Q: What does ML-r2SCAN+D3 give for amorphous Ge15Sb9As11Se65 (remark: a learned potential made the glass)?
A: The formation energy E_f is -0.1 eV atom⁻¹.